ML estimates (not first-principles results):

| Compound | Symmetry | Case | Method | Remark | Result |
|---|---|---|---|---|---|
| SnAs2S4 | P21/c | - | ML-r²SCAN | without LO-TO splitting | highest zone-center phonon 375 cm-1 |
| Hf6AuSn2 | P-62m, No. 189 | - | ML-r²SCAN | - | plasma frequency 3.55 eV |
| K2BaCeSe4 | P2/m | (101) surface | ML-r²SCAN | - | surface energy 0.32 J/m2 |
| BaIrTeO6 | P-31c | at 300 K | ML-r2SCAN+U | - | isotopically pure lattice thermal conductivity 5.2 W/(m K) |
| H-terminated diamond (001) with a VPd2 overlayer | - | - | ML-r²SCAN | - | interface energy 1.83 J/m² |
| Fr2AmTe3O12 | R-3m, No. 166 | Am–Fr exchange defect, charge: 0 | ML-r²SCAN | - | energy to exchange two nearby atoms 3.59 eV |
| Fe4SbRh4Au7O16 | P-1, No. 2 | - | ML-HSE | - | electronic permittivity 8.1 |
| cubic NaCl (100)/tetragonal Nd2O2Te (101) heterointerface | - | - | ML-r2SCAN+rVV10 with HSE06 band edges | 4f levels left out | valence offset (film less substrate) -3.67 eV |
| CaCdSiSe4 | Ama2 | at 300 K | ML-r2SCAN+rVV10 | - | isotopically pure lattice thermal conductivity 0.83 W/(m K) |
| C13H18N4O2S | P-1 | - | ML-HSE | - | estimated band gap 3.87 eV |
| a-Te-Sn-Al (42 at.% Sn and 6 at.% Al, balance Te) | - | - | an ML model of a learned potential | - | density 5.60 g/cm³ |
| Ba6CaMg2 | C2/m, No. 12 | - | ML-r²SCAN | - | formation energy 0.01 eV/atom |
| ordered Mg0.4Hg0.2Zn0.4Te | I-4m2, No. 119 | (001) surface plane, from the bulk band edges | ML-HSE | - | ionization potential 5.53 eV |
| Ba3Mg3ZrO8 | P4/mmm | (112) surface | ML-r²SCAN | - | surface energy 0.96 J/m2 |
| Zr6MnBi | Amm2, No. 38 | - | ML-r²SCAN | - | plasma frequency 2.05 eV |
| Mg2IrS | P4/mmm | - | ML-r²SCAN | - | estimated band gap 0.00 eV |
| ScAlO3 | Pnma, No. 62 | Si dopant on an Al site (Si_Al) | ML-DD-RSH-CAM | further charges may be stable | transition level above valence band (0/-1) 7.56 eV |
| Ag2ZnCoS3 | Cc, No. 9 | - | ML-r2SCAN+rVV10 | - | electron effective mass 1.42 m_e |
| monoclinic Bi2Se3O10 (11-1)/hexagonal MoTe2 (0001) heterointerface, fit 2 | - | - | ML-r2SCAN+rVV10 with HSE06 band edges | - | valence offset (film less substrate) -2.71 eV |
| Bi2O2(SeO3) | Cmc21 | - | ML-r2SCANh | - | static dielectric constant 30.5 |
| P-4m2 HgCdTe2(001) [zincblende (100)] on P4mm HgZrO3(100) | - | - | ML-r2SCAN+rVV10 with HSE06 band edges | - | valence offset (film less substrate) 1.67 eV |
| La4AlSiNi2 | P2_1/m, No. 11 | - | ML-r²SCAN | - | plasma frequency 2.16 eV |
| Y4InGe3 | Pmm2, No. 25 | (001) surface plane | ML-r²SCAN | - | surface energy 0.93 J/m2 |
| Gd3O4 | I4/mmm | (001) surface | ML-r²SCAN | - | surface energy 0.86 J/m2 |
| Al4As2Se3 | Cmc21 | Ge on As's site | ML-r2SCAN+rVV10 with HSE06 band edges | further charges may be stable | transition level above valence band (0/-1) 0.76 eV |
| YZrNi2P2 | P6_3/mmc, No. 194 | - | ML-r²SCAN | - | plasma frequency 3.56 eV |
| ordered Mg0.8Zn0.2Se0.2S0.8 | C2/m, No. 12 | - | ML-r2SCAN+rVV10 | - | estimated band gap 2.76 eV |
| a-Si33.1B6.3O30.3N30.3 | - | - | ML-r2SCAN with HSE06's shift | a learned potential made the glass; this method failed a lab check | estimated Tauc gap 5.05 eV |
| a-Ga0.6Y0.4Se0.91N0.39 on GaN | - | - | ML-r2SCAN with hybrid band edges | a learned potential made the glass; this method failed a lab check | electron barrier 0.75 eV |
| Fm-3m NdSb(100) on Fm-3m CdO(100), fit 2 | - | - | ML-r2SCAN+rVV10 | this method failed a lab check | work of separation 1.05 J/m² |
| BaxPb1−xHfO3 (x = 0.5)/KTaO3 heterojunction (substrate: SrTiO3(001)) | - | - | an ML model of a dielectric-dependent hybrid + SOC | this method failed a lab check | hole barrier from the first layer into the second 0.96 eV |
| amorphous germanium hafnium titanium lanthanum oxide (Ge0.51Hf0.28Ti0.11La0.1O1.95) | - | - | ML-r2SCAN+rVV10 | a learned potential made the glass | formation energy -2.66 eV/atom |